Machine-learning estimates, not calculations

{"formula": "Cu(001) on LaOCl(001) (matlockite structure)", "xc": "ML-predicted r²SCAN+rVV10", "remark": "this method failed a lab check: a work of adhesion's change between two substrates", "ideal work of separation (W_sep) [J/m²]": 0.5}
{"formula": "WC-type MoP(101̄1) on an orthorhombic ScGe(111) substrate", "xc": "ML-predicted r²SCAN+rVV10", "separation work [J/m²]": 3}
{"formula": "rhombohedral B₆As(011̄2) on a loellingite FeAs₂(001) substrate", "xc": "ML-predicted r²SCAN+rVV10", "separation work [J/m²]": 3.3}
{"formula": "hexagonal Dy(0001) on a hexagonal GaN(0001)A substrate", "xc": "ML-predicted r²SCAN+rVV10", "remark": "this method failed a lab check: work of separation", "separation work [J/m²]": 4}
{"formula": "fcc Pb(110) on a monoclinic BeP₂(110) substrate", "xc": "ML-predicted r²SCAN+rVV10", "remark": "this method failed a lab check: work of separation", "separation work [J/m²]": 0.7}
{"formula": "C15 NdPt₂(110) on an orthorhombic Gd₃NbO₇(100) substrate", "xc": "ML-predicted r²SCAN+rVV10", "remark": "this method failed a lab check: work of separation", "separation work [J/m²]": 2.2}
{"formula": "fluorite-type PtIn₂(111) on an orthorhombic TlI(001) substrate", "xc": "ML-predicted r²SCAN+rVV10", "remark": "this method failed a lab check: work of separation", "separation work [J/m²]": 0.5}
{"formula": "L12 HfIr₃(110) on a rhombohedral Ca₂PI(101̄4) substrate", "xc": "ML-predicted r²SCAN+rVV10", "remark": "this method failed a lab check: work of separation", "separation work [J/m²]": 2.1}
{"formula": "Pm-3m NdCd(100) on Pm-3m LaAlO3(110)", "xc": "ML-predicted r²SCAN+rVV10", "remark": "this method failed a lab check: work of separation", "separation work [J/m²]": 1.7}
{"formula": "fcc Ni(110) on a rhombohedral Ni₃C(101̄4) substrate", "xc": "ML-predicted r²SCAN+rVV10", "separation work [J/m²]": 4.2}
{"formula": "tetragonal Ti₄O₅(101) on a hexagonal Hf₂S(101̄0) substrate", "xc": "ML-predicted r²SCAN+rVV10", "separation work [J/m²]": 2.6}
{"formula": "β-Ta₂N(112̄1̄) on a hexagonal Pd₂Si(112̄1) substrate", "xc": "ML-predicted r²SCAN+rVV10", "separation work [J/m²]": 3.6}
{"formula": "fcc Al(110) on a trigonal IrGe₄(101̄1) substrate", "xc": "ML-predicted r²SCAN+rVV10", "separation work [J/m²]": 1.7}
{"formula": "I4/mcm Ta2B(101) on Pnnm FeSe2(010)", "xc": "ML-predicted r²SCAN+rVV10", "remark": "this method failed a lab check: work of separation", "separation work [J/m²]": 3}
{"formula": "B2 TiRe(100) on a hexagonal Mg(101̄1) substrate", "xc": "ML-predicted r²SCAN+rVV10", "separation work [J/m²]": 3.5}
{"formula": "Pm-3m ScPt3(111) on P63/mmc La(0001)", "xc": "ML-predicted r²SCAN+rVV10", "separation work [J/m²]": 3.4}
{"formula": "cubic LaMg(100) on a hexagonal TaS₂(0001) substrate", "xc": "ML-predicted r²SCAN+rVV10", "separation work [J/m²]": 2.6}
{"formula": "Mg(0001) on GeO2(0001) (quartz structure)", "xc": "ML-predicted r²SCAN+rVV10", "remark": "this method failed a lab check: a work of adhesion's change between two substrates", "ideal work of separation (W_sep) [J/m²]": 0.4}
{"formula": "cubic MgAu(110) on a wurtzite-derived Mg₂PN₃(100) substrate", "xc": "ML-predicted r²SCAN+rVV10", "remark": "this method failed a lab check: work of separation", "separation work [J/m²]": 1.1}
{"formula": "hexagonal GaS(0001) on an orthorhombic KCuO₂(110) substrate", "xc": "ML-predicted r²SCAN+rVV10", "separation work [J/m²]": 0.2}
{"formula": "cubic CsPbF₃(110) on a tetragonal HgCdTe₂(100) [zincblende (110)] substrate", "xc": "ML-predicted r²SCAN+rVV10", "separation work [J/m²]": 0.5}
{"formula": "Fm-3m LaSe(100) on R32 Ni3Se2(01-12)", "xc": "ML-predicted r²SCAN+rVV10", "separation work [J/m²]": 1.2}
{"formula": "C2/m TiO(001) on P4/mmm FePt(001)", "xc": "ML-predicted r²SCAN+rVV10", "separation work [J/m²]": 3.4}
{"formula": "tetragonal HfH₂(101) on a tetragonal NbPd₃(101) substrate", "xc": "ML-predicted r²SCAN+rVV10", "separation work [J/m²]": 3}